In0.25Ga0.75As0.6875Sb0.3125/In0.0625Al0.3125Ga0.625As0.125Sb0.875 on GaAs0.5625Sb0.4375(110)
functional: ML-HSE06 with spin–orbit coupling
remark: this method failed a lab check
barrier height for holes going from the first layer to the second layer: -0.37 eV